crystal, space group, case, functional, remark, result
Ni(C4H4N2)(SCN), P21, N vacancy, ML-r2SCAN+rVV10 with HSE06 band edges, further charges may be stable, (0/−1) defect level above the top of the valence band 2.4 eV
In2LuAs3, I-4m2, (001) surface, ML-r2SCAN meta-GGA, -, surface energy 0.7 J/m2